Values estimated by a neural network for materials that may not exist.

[ML-r2SCAN with HSE06's shift] glassy SiPOxNy (Si:P = 64:36, O:N = 68:32) (remark: a learned potential made the glass; this method failed a lab check): predicted Tauc gap = 5.64 eV
[ML-r2SCAN with HSE06's shift] amorphous As24In15Se36Te25 (remark: a learned potential made the glass; this method failed a lab check): predicted Tauc gap = 1.04 eV
[ML-r2SCAN with HSE06's shift] glassy Si0.61La0.28B0.11O1.805 (remark: a learned potential made the glass; this method failed a lab check): predicted Tauc gap = 6.56 eV
[ML-r2SCAN with HSE06's shift] amorphous Cr47Ta45Ba8 oxide (remark: a learned potential made the glass; this method failed a lab check): predicted Tauc gap = 3.96 eV
[ML-r2SCAN with HSE06's shift] glassy Nb0.75Ta0.21W0.04O2.52 (remark: a learned potential made the glass; this method failed a lab check): predicted Tauc gap = 4.14 eV
[ML-r2SCAN with HSE06's shift] glassy Si0.52B0.24Mg0.18Al0.06O1.67 (remark: a learned potential made the glass; this method failed a lab check): predicted Tauc gap = 6.89 eV
[ML-r2SCAN with HSE06's shift] amorphous Ta70Fe30 oxide (remark: a learned potential made the glass; this method failed a lab check): predicted Tauc gap = 4.40 eV
[ML-r2SCAN with HSE06's shift] glassy Si0.8Ti0.09Al0.06B0.05O1.945 (remark: a learned potential made the glass; this method failed a lab check): predicted Tauc gap = 4.93 eV
[ML-r2SCAN with HSE06's shift] glassy Ge0.1Si0.09Te0.14Se0.67 (remark: a learned potential made the glass; this method failed a lab check): predicted Tauc gap = 1.36 eV
[ML-r2SCAN with HSE06's shift] amorphous W41Lu40Al19 oxide (remark: a learned potential made the glass; this method failed a lab check): predicted Tauc gap = 4.34 eV
[ML-r2SCAN with HSE06's shift] glassy Ge0.17As0.22Se0.41S0.2 (remark: a learned potential made the glass; this method failed a lab check): predicted Tauc gap = 1.73 eV
[ML-r2SCAN with HSE06's shift] glassy SiZrAlOxNy (Si:Zr:Al = 78:11:11, O:N = 34:66) (remark: a learned potential made the glass; this method failed a lab check): predicted Tauc gap = 3.70 eV
[ML-r2SCAN with HSE06's shift] glassy Si0.47Zn0.43Zr0.1O1.57 (remark: a learned potential made the glass; this method failed a lab check): predicted Tauc gap = 4.82 eV
[ML-r2SCAN with HSE06's shift] glassy Ti0.7Si0.24Al0.06O1.97 (remark: a learned potential made the glass; this method failed a lab check): predicted Tauc gap = 4.21 eV
[ML-r2SCAN with HSE06's shift] glassy B0.71Ge0.15Si0.09Ga0.05O1.62 (remark: a learned potential made the glass; this method failed a lab check): predicted Tauc gap = 6.37 eV
[ML-r2SCAN with HSE06's shift] glassy In0.62W0.19Ge0.14Si0.05O1.88 (remark: a learned potential made the glass; this method failed a lab check): predicted Tauc gap = 3.54 eV
[ML-r2SCAN with HSE06's shift] glassy Zr0.61Ta0.39O2.195 (remark: a learned potential made the glass; this method failed a lab check): predicted Tauc gap = 4.83 eV
[ML-r2SCAN with HSE06's shift] glassy Y0.51Zr0.27Hf0.22O1.745 (remark: a learned potential made the glass; this method failed a lab check): predicted Tauc gap = 5.32 eV
[ML-r2SCAN with HSE06's shift] amorphous Si20Se68Te12 (remark: a learned potential made the glass; this method failed a lab check): predicted Tauc gap = 1.44 eV
[ML-r2SCAN with HSE06's shift] amorphous Al44Mg32Si24 oxide (remark: a learned potential made the glass; this method failed a lab check): predicted Tauc gap = 5.54 eV
[ML-r2SCAN with HSE06's shift] glassy La0.93Hf0.07O1.535 (remark: a learned potential made the glass; this method failed a lab check): predicted Tauc gap = 4.92 eV
[ML-r2SCAN with HSE06's shift] amorphous As32Ge12In37Se19 (remark: a learned potential made the glass; this method failed a lab check): predicted Tauc gap = 0.57 eV
[ML-r2SCAN with HSE06's shift] glassy Sn0.04Ge0.08Se0.88 (remark: a learned potential made the glass; this method failed a lab check): predicted Tauc gap = 1.49 eV
[ML-r2SCAN with HSE06's shift] glassy Sn0.21Ge0.15Se0.45S0.19 (remark: a learned potential made the glass; this method failed a lab check): predicted Tauc gap = 1.38 eV
[ML-r2SCAN with HSE06's shift] glassy SiGeMgOxNy (Si:Ge:Mg = 51:27:22, O:N = 94:6) (remark: a learned potential made the glass; this method failed a lab check): predicted Tauc gap = 5.02 eV
[ML-r2SCAN with HSE06's shift] amorphous S30As33Se37 (remark: a learned potential made the glass; this method failed a lab check): predicted Tauc gap = 1.76 eV
[ML-r2SCAN with HSE06's shift] amorphous Si75W25 oxynitride with 34% N (remark: a learned potential made the glass; this method failed a lab check): predicted Tauc gap = 3.67 eV
[ML-r2SCAN with HSE06's shift] glassy In0.24Si0.4Te0.36 (remark: a learned potential made the glass; this method failed a lab check): predicted Tauc gap = 0.60 eV
[ML-r2SCAN with HSE06's shift] glassy Si0.55Ti0.29Nb0.16O2.08 (remark: a learned potential made the glass; this method failed a lab check): predicted Tauc gap = 4.60 eV
[ML-r2SCAN with HSE06's shift] glassy Ge0.5Mg0.39Zn0.11O1.5 (remark: a learned potential made the glass; this method failed a lab check): predicted Tauc gap = 3.98 eV
[ML-r2SCAN with HSE06's shift] glassy SiYOxNy (Si:Y = 77:23, O:N = 43:57) (remark: a learned potential made the glass; this method failed a lab check): predicted Tauc gap = 4.58 eV
[ML-r2SCAN with HSE06's shift] glassy SiMgOxNy (Si:Mg = 98:2, O:N = 55:45) (remark: a learned potential made the glass; this method failed a lab check): predicted Tauc gap = 5.20 eV